Neural-network predictions for known or invented materials.

[ML-r²SCAN+rVV10 with HSE06 band edges] monolayer Bi2Te3 on In(101) (remark: this method failed a lab check): electron Schottky barrier = -0.78 eV
[ML-r²SCAN+rVV10 with HSE06 band edges] ZrC (100)–single-layer h-BN interface (remark: this method failed a lab check): electron Schottky barrier = 2.40 eV
[ML-r²SCAN+rVV10 with HSE06 band edges] Sb (0001)–single-layer WSe₂ interface (remark: this method failed a lab check): electron Schottky barrier = 0.60 eV
[ML-r²SCAN+rVV10 with HSE06 band edges] Ca₂N–single-layer α-In₂Se₃ (tetrahedral In down) interface (remark: this method failed a lab check): electron Schottky barrier = 0.28 eV
[ML-r²SCAN+rVV10 with HSE06 band edges] CuZn (110)–single-layer SnO interface (remark: this method failed a lab check): electron Schottky barrier = 1.44 eV
[ML-r²SCAN+rVV10 with HSE06 band edges] Ir (111)–single-layer HfSe₂ interface (remark: this method failed a lab check): electron Schottky barrier = 0.43 eV
[ML-r²SCAN+rVV10 with HSE06 band edges] Re (101̄0)–single-layer MoTe₂ interface (remark: this method failed a lab check): electron Schottky barrier = 0.69 eV
[ML-r²SCAN+rVV10 with HSE06 band edges] Cu (100)–single-layer WSSe (Se side down) interface (remark: this method failed a lab check): electron Schottky barrier = 0.86 eV
[ML-r²SCAN+rVV10 with HSE06 band edges] As (011̄2)–single-layer SnS interface (remark: this method failed a lab check): electron Schottky barrier = 1.25 eV
[ML-r²SCAN+rVV10 with HSE06 band edges] Bi (011̄2)–single-layer BiOBr interface (remark: this method failed a lab check): electron Schottky barrier = -0.34 eV
[ML-r²SCAN+rVV10 with HSE06 band edges] Ir (100)–single-layer GaTe interface (remark: this method failed a lab check): electron Schottky barrier = 0.92 eV
[ML-r²SCAN+rVV10 with HSE06 band edges] Rh (100)–single-layer α-In₂Se₃ (octahedral In down) interface (remark: this method failed a lab check): electron Schottky barrier = -0.05 eV
[ML-r²SCAN+rVV10 with HSE06 band edges] Fe (110)–single-layer h-BN interface (remark: this method failed a lab check): electron Schottky barrier = 2.20 eV
[ML-r²SCAN+rVV10 with HSE06 band edges] monolayer SnS on HfN(100) (remark: this method failed a lab check): electron Schottky barrier = 0.52 eV
[ML-r²SCAN+rVV10 with HSE06 band edges] Mo (100)–single-layer WS₂ interface (remark: this method failed a lab check): electron Schottky barrier = 0.70 eV
[ML-r²SCAN+rVV10 with HSE06 band edges] Pd (110)–single-layer PbI₂ interface (remark: this method failed a lab check): electron Schottky barrier = 0.88 eV
[ML-r²SCAN+rVV10 with HSE06 band edges] Ti₃C₂Cl₂–single-layer PtS₂ interface (remark: this method failed a lab check): electron Schottky barrier = 0.45 eV
[ML-r²SCAN+rVV10 with HSE06 band edges] RuAl (110)–single-layer SnSe interface (remark: this method failed a lab check): electron Schottky barrier = 0.69 eV
[ML-r²SCAN+rVV10 with HSE06 band edges] monolayer GeS on VN(100) (remark: this method failed a lab check): electron Schottky barrier = 0.52 eV
[ML-r²SCAN+rVV10 with HSE06 band edges] Y (0001)–single-layer Bi₂Se₃ interface (remark: this method failed a lab check): electron Schottky barrier = -0.60 eV
[ML-r²SCAN+rVV10 with HSE06 band edges] Hf (101̄0)–single-layer h-BN interface (remark: this method failed a lab check): electron Schottky barrier = 1.85 eV
[ML-r²SCAN+rVV10 with HSE06 band edges] TaSe₂–single-layer InSe interface (remark: this method failed a lab check): electron Schottky barrier = 1.41 eV
[ML-r²SCAN+rVV10 with HSE06 band edges] monolayer ZrS2 on Ir(110) (remark: this method failed a lab check): electron Schottky barrier = 0.69 eV
[ML-r²SCAN+rVV10 with HSE06 band edges] Ru (0001)–single-layer PtTe₂ interface (remark: this method failed a lab check): electron Schottky barrier = 1.03 eV